Estimates, from a fitted model

# ML-estimated volume modulus [GPa]; ML-estimated heat of formation [eV atom⁻¹]; ML-estimated heat conductivity [W m⁻¹ K⁻¹]; ML-estimated Debye temperature [K]; ML-estimated hardness H [GPa]
Al3Tl 61 0.06 69 212 1.13
Ti0.98Zr0.02 104 -0.03 20.0 399 1.86
HgS0.4Se0.6 56 -0.23 0.77 150 0.432
Cu6Si5 (C2/c, no. 15) 123 -0.06 43.0 416 7.9
Y3V4H8 93 -0.48 10.8 478 6.0
Bi5BrO10 60 -0.92 0.88 206 2.78
KOsO3 138 -1.47 8.1 414 6.9
TbIn2As2P 64 -0.72 2.16 254 4.08
Al0.33Ga0.67PO4 37.5 -2.65 3.08 433 7.4
Li0.864Mg0.036Mn0.05TaO3 146 -2.93 3.43 487 8.3
K2CuP2S7 19.2 -0.75 1.14 217 1.49
Sr2Ta0.72Co0.28O4 129 -3.13 1.71 411 7.3
NiTi4 123 -0.15 5.8 350 4.43
NaV3Sb3O12 52 -2.08 1.80 368 5.3
Cu3GeO2(PO4)2 78 -1.80 2.86 457 6.4
MgAgAs-type DyPdSb 97 -1.21 2.45 266 4.69
Cr2W0.96Mo0.04O6 (P4_2/mnm, no. 136) 206 -2.27 8.3 585 13.6
K4InNiCl9 19.5 -1.77 0.83 203 0.86
Sr2NiO2Ag2Te2 55 -1.38 1.19 189 2.59
Mg5ZnH2SeO10 97 -2.24 2.62 567 5.8